Compound; Symmetry; System; Theory; Result
Mg2YZr2 (001) surface; No. 139; -; ML-RPBE; adsorption energy of OH by RPBE -1.5 eV
ZrTaTi2 (100) surface; No. 38; -; ML-RPBE; adsorption energy of O by RPBE -3.0 eV
VCuSi (11-21) surface; No. 189; -; ML-r²SCAN; adsorption energy of H2O by r2SCAN -0.9 eV
In2CoV (110) surface; No. 216; -; ML-RPBE; adsorption energy of H by RPBE -0.3 eV
ScRhB3 (131) surface; No. 63; -; ML-RPBE; adsorption energy of C by RPBE 2.0 eV
ScPt2Au (112) surface; No. 63; -; ML-r²SCAN; adsorption energy of F by r2SCAN -1.5 eV
Sc2Ru2Al (111) surface; No. 43; -; ML-RPBE; adsorption energy of H by RPBE -0.9 eV
LaYGaSi; Amm2; (001) surface; ML-r²SCAN; adsorption energy of F by r2SCAN -2.7 eV
RaO (11-24) surface; No. 194; -; ML-RPBE; adsorption energy of N by RPBE 1.9 eV
CuTi3N2; Amm2; (131) surface; an ML model of the study of adsorption in HSE06 (starting from r²SCAN+rVV10's structures); adsorption energy of CO by HSE06 -2.3 eV
Tl2MnSiSe4 (001) surface; No. 121; -; ML-r²SCAN; adsorption energy of O by r2SCAN 1.2 eV
K2InCr2ZrSe8; C2; (100) surface; an ML model of the study of adsorption in HSE06+D4 (starting from r²SCAN's structures); adsorption energy of H by HSE06+D4 -0.1 eV